According to ML-r2SCAN+U, Ca4Mn2AuO8 (space group P1) has a predicted bandgap energy of 1.1 eV.